Estimated by a model fitted to DFT

[ML-DFT-HSE06] corundum (alumina), P–Mo defect pair (P(O)–Mo(Al)) (remark: shallow levels aren't counted): trap level Et − Ev (+1/0) = 3.56 eV
[estimated DFT-HSE06] m-zirconia, vacancy–Al defect pair (V(Zr)–Al(Zr)) (remark: shallow levels aren't counted): acceptor ionization energy (0/−1) = 1.21 eV
[estimated DFT-HSE06] IGZO [No. 10], Zn–O defect pair (Zn(Ga)–O(Ga)), atomically ordered alloy (remark: shallow levels aren't counted): acceptor ionization energy (0/−1) = 2.56 eV
[ML-estimated DFT-HSE06] zinc blende gallium arsenide, Y–Mg defect pair (Y(Ga)–Mg(Ga)): binding energy Eb (neutral pair from neutral constituents, positive if bound) = -0.01 eV
[surrogate DFT-HSE06] alpha-quartz SiO2 [P3221], As on Si's site next to Cd on Si's site: binding energy Eb (neutral pair from neutral constituents, positive if bound) = 4.3 eV
[ML-DFT-HSE06] silicon carbide [No. 216], interstitial Mg diffusion, 3C, q = 0: migration barrier = 2 eV
[ML-predicted DFT-HSE06] bixbyite indium oxide, Mo–Ca defect pair (Mo(In)–Ca(In)): binding energy Eb (neutral pair from neutral constituents, positive if bound) = 2.67 eV
[ML-estimated DFT-HSE06] zinc blende aluminum arsenide [No. 216], Cu–vacancy defect pair (Cu(i)–V(Al)): binding energy Eb (V(Al)^{×} + Cu(i)^{•} → (V(Al)–Cu(i))^{•}, positive if bound) = 0.81 eV
[ML-estimated DFT-r2SCAN] boron arsenide [No. 216], interstitial Zr diffusion, zinc-blende, q = +1: migration barrier = 2.98 eV
[ML-predicted DFT-HSE06] wurtzite GaN [P63mc], Mn on Ga's site next to P on Ga's site: binding energy Eb (EF at the VBM, positive if bound) = -1.01 eV
[ML-estimated DFT-r2SCAN] silicon [No. 227], interstitial W diffusion, diamond-cubic, q = +1: migration barrier = 1.79 eV
[ML-DFT-HSE06] B4 zinc oxide, N–Cr defect pair (N(i)–Cr(i)): binding energy Eb (EF at the VBM, positive if bound) = -0.5 eV
[ML-estimated DFT-HSE06] diamond (carbon), F-vacancy complex (V(C)–F(C)): binding energy Eb (neutral pair from neutral constituents, positive if bound) = 6.41 eV
[ML-predicted DFT-HSE06] β-silicon nitride, Li–P defect pair (Li(i)–P(Si)) (remark: shallow levels aren't counted): trap level Et − Ev (+2/0) = 2.83 eV
[ML-estimated DFT-HSE06] zinc blende ZnS [No. 216], Mn–vacancy defect pair (Mn(i)–V(S)): binding energy Eb (neutral pair from neutral constituents, positive if bound) = 1.65 eV
[ML-DFT-HSE06] zircon-type hafnium silicate, Re–P defect pair (Re(Hf)–P(O)) (remark: shallow levels aren't counted): trap level Et − Ev (−3/−4) = 6.86 eV
[ML-DFT-HSE06] polar orthorhombic hafnium oxide [No. 29], P–Al defect pair (P(O)–Al(Hf)) (remark: shallow levels aren't counted): trap level Et − Ev (+6/+4) = 1.44 eV
[ML-estimated DFT-HSE06] diamond-cubic Ge [Fd-3m], vacancy of Ge next to interstitial Ni: binding energy Eb (V(Ge)′ + Ni(i)^{×} → (V(Ge)–Ni(i))′, positive if bound) = 1.34 eV
[ML-predicted DFT-r2SCAN] titanium nitride [No. 225], V(N)-mediated Pt(N) diffusion, rock-salt: migration barrier = 3.72 eV
[ML-DFT-HSE06] 2H-molybdenum disulfide, W–Ga defect pair (W(Mo)–Ga(Mo)) (remark: shallow levels aren't counted): trap level Et − Ev (−1/−2) = 0.55 eV
[ML-estimated DFT-HSE06] zinc-blende CdTe [F-43m], F on Te's site next to Si on Cd's site: binding energy Eb (F(Te)^{•} + Si(Cd)^{••} → (F(Te)–Si(Cd))^{•••}, positive if bound) = -0.14 eV
[surrogate DFT-HSE06] β-gallium oxide [No. 12], Sn–P defect pair (Sn(Ga)–P(O)): binding energy Eb (P(O)^{•} + Sn(Ga)^{•} → (P(O)–Sn(Ga))^{••}, positive if bound) = -0.36 eV
[ML-DFT-HSE06] hexagonal La2O3 [P-3m1], Re on La's site next to interstitial Be: binding energy Eb (Re(La)^{•••} + Be(i)^{••} → (Re(La)–Be(i))^{•••••}, positive if bound) = -0.26 eV
[estimated DFT-r2SCAN] Si2N2O [Cmc21], Sn migration by the interstitial mechanism, orthorhombic, charge 0: migration barrier = 0.88 eV